Y0.5Bi0.5ScO3–BaHf0.25Ge0.75O3 heterointerface on PbHfO3(001) / an ML model of a dielectric-dependent hybrid+SOC (remark: this method failed a lab check) / conduction band offset ΔE_c (positive if lower in Y0.5Bi0.5ScO3) -1.84 eV
Y5GaN6 (C2/m), H_i / ML-r²SCAN with HSE06 band edges (remark: further charges may be stable) / E(1+/0) - E_VBM 1.64 eV
Sr0.5Ca0.5TiO3–LaGaO3 heterointerface on LaScO3(001) / an ML model of a dielectric-dependent hybrid+SOC (remark: this method failed a lab check) / valence band offset ΔE_v (positive if lower in LaGaO3) 0.32 eV
β-Ga2O3–β-Al0.75In0.5Ga0.75O3 heterointerface on β-Al1.25In0.25Ga0.5O3(−201) / an ML model of a dielectric-dependent hybrid+SOC (remark: this method failed a lab check) / conduction band offset ΔE_c (positive if lower in β-Ga2O3) 0.18 eV
Zn2TaGa(331) (Fm-3m) / ML-r2SCAN / work function φ 4.46 eV
HfPtIn(121) (Pnma) / ML-r2SCAN / work function φ 4.27 eV
bilayer ThTe3 / ML-r²SCAN+rVV10 (remark: this method failed a lab check) / interlayer separation energy 0.294 J/m2
Ca3HfZr2N6 (C2/m), H_i / ML-HSE06 (remark: further charges may be stable) / E(1+/0) - E_VBM 1.40 eV
a-Ti–B–O (21.7 at.% Ti, 13.9 at.% B and 64.3 at.% O) / ML-r²SCAN+rVV10 (remark: a learned potential made the glass) / elastic modulus (E) 88 GPa
In0.125Ga0.875As–In0.25Al0.3125Ga0.4375As heterointerface on Al0.8125Ga0.1875As(001) / ML-HSE06+SOC (remark: this method failed a lab check) / conduction band offset ΔE_c (positive if lower in In0.125Ga0.875As) 0.24 eV
Hf0.8Sb0.2O1.8N0.2 deposited on 4H-SiC / ML-r²SCAN with hybrid band edges (remark: a learned potential made the glass; this method failed a lab check) / conduction-band offset ΔE_c (barrier for electrons) 0.29 eV
Al3Fe2Si3As4P (Pmc2_1) / ML-HSE06 / predicted band-gap energy 1.20 eV
CuHP2O7 (P21/c) / ML-r²SCAN+U / bulk elastic modulus 53 GPa
ScF2·6H2O (P321) / ML-r²SCAN+rVV10 (remark: without LO-TO splitting) / highest phonon wavenumber at q = 0 (without LO–TO splitting) 3664 cm⁻¹
Sr3Na3Bi4 (P3_121) / ML-r2SCAN / bulk elastic modulus 26.6 GPa
V2O3(OH)2(100) (C2/m), from the bulk band edges / ML-r²SCAN+U+rVV10 / IP 5.49 eV